# A fitted model's guesses for possibly hypothetical materials

Calculations on HfRe2Mo2 (I-4) with ML-r²SCAN yield a modulus of hydrostatic compression of 261 GPa. Calculations on Mg3F8 (P21/c) with ML-r²SCAN yield a modulus of hydrostatic compression of 59 GPa. With ML-r²SCAN, we obtain for Al2 Hf1 (Cccm) a modulus of hydrostatic compression of 118 GPa. Calculations on Al2 Co1 Ru1 (P4/mmm) with ML-r²SCAN yield a modulus of hydrostatic compression of 187 GPa. Calculations on Cs2 Pt3 Ru1 Si4 (P$\bar{4}$m2) with ML-r²SCAN yield a modulus of hydrostatic compression of 39 GPa. Calculations on Pd1 Sc3 (P2$_1$/m) with ML-r²SCAN yield a modulus of hydrostatic compression of 73 GPa. With ML-r²SCAN, we obtain for Mo1 Sb4 Th4 Zr3 (C2/m) a modulus of hydrostatic compression of 96 GPa. Calculations on Al3 Ir2 La2 (C2/m) with ML-r²SCAN yield a modulus of hydrostatic compression of 99 GPa. With ML-r²SCAN+rVV10, we obtain for At1 H7 O3 Sr6 (P2$_1$) a modulus of hydrostatic compression of 39 GPa. With ML-r²SCAN, we obtain for Lu4 Pt5 W1 (P4/mmm) a modulus of hydrostatic compression of 166 GPa. With ML-r²SCAN, we obtain for Ga2 Ta1 (P$\bar{3}$1m) a modulus of hydrostatic compression of 152 GPa. Calculations on Ho4BeCd3N4O4 (Pbam) with ML-r²SCAN yield a modulus of hydrostatic compression of 141 GPa. With ML-r²SCAN, we obtain for MgPbSe2 (Pna21) a modulus of hydrostatic compression of 34 GPa. Calculations on Cu1 S3 Sc1 Sr1 (Cmcm) with ML-r²SCAN yield a modulus of hydrostatic compression of 65 GPa. Calculations on SrSn2O2 (I4/mmm) with ML-r²SCAN+rVV10 yield a modulus of hydrostatic compression of 48 GPa. Calculations on Cr11 Hf1 Os8 Ru4 Sc3 (P2) with ML-r²SCAN yield a modulus of hydrostatic compression of 203 GPa. Calculations on Pd12 Pt18 Sc3 Sn2 Y5 (P$\bar{3}$m1) with ML-r²SCAN yield a modulus of hydrostatic compression of 178 GPa. With ML-r²SCAN, we obtain for PbZn2Al2O7 (Imm2) a modulus of hydrostatic compression of 147 GPa. With ML-r²SCAN+U, we obtain for GaSb4O12 (P1) a modulus of hydrostatic compression of 123 GPa. With ML-r²SCAN, we obtain for Ni2 Pt1 Sc6 (Immm) a modulus of hydrostatic compression of 90 GPa. With ML-r²SCAN, we obtain for Y3Zr2In4 (C2/m) a modulus of hydrostatic compression of 70 GPa. With ML-r²SCAN, we obtain for Pd3 Pt2 Sn1 (Cmmm) a modulus of hydrostatic compression of 198 GPa. Calculations on Ca2 Mg15 Sr1 Zn6 (P1) with ML-r²SCAN yield a modulus of hydrostatic compression of 40 GPa. With ML-r²SCAN, we obtain for Mn3 Mo1 Sc2 (C2/m) a modulus of hydrostatic compression of 76 GPa. With ML-r²SCAN, we obtain for Ti3Ni4Sb4 (I-42m) a modulus of hydrostatic compression of 126 GPa. Calculations on Co5 Ga1 Ti4 (P4/mmm) with ML-r²SCAN yield a modulus of hydrostatic compression of 167 GPa. Calculations on Mg2 O6 Sn1 W1 (P1) with ML-r²SCAN yield a modulus of hydrostatic compression of 127 GPa. With ML-r²SCAN+rVV10, we obtain for Ag1 Se4 Sn2 Y1 (P2/m) a modulus of hydrostatic compression of 60 GPa. Calculations on Co2 O8 Si3 (C2/m) with ML-r²SCAN+U yield a modulus of hydrostatic compression of 164 GPa. Calculations on Cu5TiSn4 (P4/mmm) with ML-r²SCAN yield a modulus of hydrostatic compression of 98 GPa. With ML-r²SCAN, we obtain for La2 Mg3 Te2 (C2/m) a modulus of hydrostatic compression of 45 GPa. With ML-r²SCAN, we obtain for Ni2 Pd2 Ti1 (C2/m) a modulus of hydrostatic compression of 194 GPa.